Cs5Rb3Br8 in C2 by ML-r²SCAN => r2SCAN gap without SOC 4.94 eV
monoclinic Na3GePo3 in C2/c by ML-r²SCAN => r2SCAN gap without SOC 0.85 eV
tetragonal In2CuAgTe4 in I-4 by ML-r²SCAN => r2SCAN gap without SOC 0.42 eV
triclinic VTiBa4P7N6 in P-1 by ML-r²SCAN => r2SCAN gap without SOC 0.38 eV
monoclinic LiHgBrCl2 in P21/m by ML-r²SCAN => r2SCAN gap without SOC 2.68 eV
triclinic Tl7Cs28Se2I37 in P-1 by ML-r²SCAN => r2SCAN gap without SOC 1.41 eV
monoclinic C2F6ClNO4S2 in P21/c by ML-r²SCAN => r2SCAN gap without SOC 4.32 eV
(C6H8N4)Br2 in P-1 by ML-r²SCAN => r2SCAN gap without SOC 3.33 eV
cubic PdYCs2F6 in Fm-3m by ML-r²SCAN => r2SCAN gap without SOC 0.54 eV
triclinic Se16H17NO3Mo in P-1 by ML-r²SCAN => r2SCAN gap without SOC 0.99 eV
rhombohedral In2Na3As3 in R-3c by ML-r²SCAN => r2SCAN gap without SOC 0.50 eV
triclinic C13H7ClF3NO2S in P-1 by ML-r²SCAN => r2SCAN gap without SOC 2.76 eV
triclinic C19H16Cl2OW in P1 by ML-r²SCAN => r2SCAN gap without SOC 2.05 eV
rhombohedral Au3K4Br in R-3m by ML-r²SCAN => r2SCAN gap without SOC 1.26 eV
tetragonal AlTl2KI4 in P-4 by ML-r²SCAN => r2SCAN gap without SOC 2.29 eV
CsRbTl2Br8 in I-4 by ML-r²SCAN => r2SCAN gap without SOC 2.32 eV